Task: estimate the ML-HSE06 + spin-orbit coupling result for Si0.75Ge0.21875Sn0.03125/Ge on Si0.5Ge0.5(001) (remark: this method failed a lab check).
Answer: barrier height for electrons going from Si₀.₇₅Ge₀.₂₁₈₇₅Sn₀.₀₃₁₂₅ to Ge 0.43 eV

Task: estimate the ML-r2SCAN+rVV10 result for monoclinic Cu₁₂Na₂KCsS₈ [Cm, no. 8].
Answer: static dielectric constant κ 14.0

Task: estimate the ML-DFT-r2SCAN result for amorphous Mg75Si22Al3 oxide (remark: a learned potential made the glass).
Answer: energy of formation -2.89 eV atom⁻¹

Task: estimate the ML-DFT-r2SCAN result for orthorhombic AlBe₄Rh₆Ti₄Cu [Cmc2₁, no. 36].
Answer: B_0 196 GPa

Task: estimate the ML-DFT-r2SCAN result for monoclinic RuSn₄K₄Se₁₀ [Cm, no. 8].
Answer: r2SCAN high-frequency relative permittivity 6.20

Q: What does ML-DFT-r2SCAN give for rhombohedral ErCaTe₂ [R3̄m, no. 166]?
A: The intrinsic resistivity at 300 K is 34.4 micro-ohm cm.

Task: estimate the ML-DFT-r2SCAN result for Li2(OH)Cl [Pnma].
Answer: B_0 23.6 GPa

Q: What does ML-DFT-r2SCAN give for tetragonal BiSn₃Hg₄Ba₂ [P4̄m2, no. 115]?
A: The plasma frequency ω_p is 3.87 eV.

Task: estimate the ML-r2SCAN+rVV10 result for ZnGaGeSb3 [C2221].
Answer: shear modulus G 32.6 GPa

Task: estimate the ML-DFT-r2SCAN result for the (102̄) monoclinic Ta₃ScN₆ surface [P2₁/m, no. 11].
Answer: IP 5.76 eV

Q: What does an ML model of a dielectric-dependent hybrid + spin-orbit coupling give for NaTa0.25Sb0.75O3/BaZrO3 on PbHfO3(001) (remark: this method failed a lab check)?
A: The barrier height for electrons going from NaTa₀.₂₅Sb₀.₇₅O₃ to BaZrO₃ is 2.11 eV.

Q: What does ML-r2SCAN+rVV10 with HSE06 band edges give for CuPd(110) on Cu₂O(111)?
A: The E_c − E_F at the interface is 1.08 eV.

Task: estimate the ML-G0W0 with spin-orbit coupling result for W2Si3O12 [Pmma].
Answer: predicted energy gap 5.05 eV

Task: estimate the ML-r2SCAN+rVV10 result for amorphous As73Li18Al9 oxide (remark: a learned potential made the glass).
Answer: mass density (ρ) 3.89 g/cm3

Q: What does ML-r2SCAN+rVV10 give for tetragonal VCu₂NaSe₄ [P4̄2m, no. 111]?
A: The electron effective mass m* is 3.1 m₀.

Q: What does ML-DFT-r2SCAN give for cubic LaRa₂SbO₆ [Fm3̄m, no. 225] (temperature: 300)?
A: The directionally averaged lattice thermal conductivity κ_l at 300 K for a monoisotopic composition (Peierls–Boltzmann equation, r2SCAN) is 2.54 W/(m K).